Estimates for ideal, clean interfaces

| crystal | functional | remark | work of separation [J/m²] |
|---|---|---|---|
| LaRh$_{2}$(110) on a SrAl$_{4}$O$_{7}$(001) substrate | estimated r2SCAN+rVV10 | this method failed a lab check: work of separation | 1.8 |
| ScNi$_{2}$(110) on a LiBr(100) substrate | estimated r2SCAN+rVV10 | this method failed a lab check: work of separation | 0.8 |
| Im-3m Cr(100) on Pnma Ru4Si3(001) | estimated r2SCAN+rVV10 | - | 4.1 |
| Mo$_{2}$N(101) on a CaMg$_{2}$As$_{2}$(0001) substrate | estimated r2SCAN+rVV10 | this method failed a lab check: work of separation | 2.4 |
| RuAl(110) on Ga2O3(11−20) (corundum structure) | estimated r2SCAN+rVV10 | this method failed a lab check: a work of adhesion's change between two substrates | 2.5 |
| Mg(0001)/MoN(10−11) | estimated r2SCAN+rVV10 | this method has passed no lab check, and failed one on pairs that react | 2.4 |
| Fm-3m TbTe(100) on I4/mmm Mn2Au(001) | estimated r2SCAN+rVV10 | - | 1.8 |
| Sc$_{2}$C(0001) on a MgH$_{2}$(110) substrate | estimated r2SCAN+rVV10 | this method failed a lab check: work of separation | 1.7 |
| Pb(100) on an YMg(110) substrate | estimated r2SCAN+rVV10 | - | 1.6 |
| Cu$_{3}$Au(111)/quartz-structured GeO$_{2}$(0001) | estimated r2SCAN+rVV10 | this method failed a lab check: a work of adhesion's change between two substrates | 0.6 |
| BaGeF$_{6}$(01-12) on a Si$_{2}$CN$_{4}$(100) substrate | estimated r2SCAN+rVV10 | - | 0.7 |
| I4/mcm W2B(211) on P4/nmm BiOI(001) | estimated r2SCAN+rVV10 | this method failed a lab check: work of separation | 0.7 |
| ThO$_{2}$(111) on a BaCu$_{2}$S$_{2}$(101) substrate | estimated r2SCAN+rVV10 | - | 0.6 |
| K(110) on a PdAs$_{2}$(110) substrate | estimated r2SCAN+rVV10 | - | 1.2 |
| HfRu(100) on a GeAsSe(001) substrate | estimated r2SCAN+rVV10 | this method failed a lab check: work of separation | 2.7 |
| LaLuO$_{3}$(100) on a Ba$_{3}$MgNb$_{2}$O$_{9}$(11-20) substrate | estimated r2SCAN+rVV10 | - | 2.1 |
| P63/mmc NiSb(10-11) on P4/nmm LaSF(001) | estimated r2SCAN+rVV10 | this method failed a lab check: work of separation | 1.2 |
| Ti$_{3}$InN(111) on a Cs(110) substrate | estimated r2SCAN+rVV10 | - | 0.9 |
| F-43m AlP(110) on Pnma LaGaO3(001) | estimated r2SCAN+rVV10 | - | 2.1 |
| Fm-3m CoSi2(110) on P-6m2 NbN(10-10) | estimated r2SCAN+rVV10 | - | 2.6 |
| Rb$_{2}$Se(111) on a Ge(100) substrate | estimated r2SCAN+rVV10 | - | 0.5 |
| Bi$_{2}$In$_{4}$S$_{9}$(100) on a Sb$_{2}$Se$_{3}$(101) substrate | estimated r2SCAN+rVV10 | - | 0.3 |
| ScB$_{2}$(10-11) on a SrS(100) substrate | estimated r2SCAN+rVV10 | this method failed a lab check: work of separation | 0.9 |
| NbAu$_{2}$(10-11) on a GaAs(110) substrate | estimated r2SCAN+rVV10 | this method failed a lab check: work of separation | 1.7 |
| Ti$_{2}$InN(10-10) on a BaAg$_{2}$(011) substrate | estimated r2SCAN+rVV10 | - | 0.9 |
| P4/nmm PaAs2(001) on Pnma NiGe(001) | estimated r2SCAN+rVV10 | - | 1.4 |
| Mo$_{3}$Ga(100) on a Mg(0001) substrate | estimated r2SCAN+rVV10 | - | 2.4 |
| MnPt(110) on a Cu$_{3}$NbS$_{4}$(110) substrate | estimated r2SCAN+rVV10 | this method failed a lab check: work of separation | 1.5 |
| Si(111) on a CaCd$_{2}$P$_{2}$(10-11) substrate | estimated r2SCAN+rVV10 | - | 1.3 |
| ZrGe(001) on an AcH$_{2}$(110) substrate | estimated r2SCAN+rVV10 | - | 1.3 |
| Zr$_{3}$Te(110) on a NiGe(001) substrate | estimated r2SCAN+rVV10 | - | 4.2 |
| Fm-3m Fe3Si(110) on Fm-3m HoS(100) | estimated r2SCAN+rVV10 | - | 2.1 |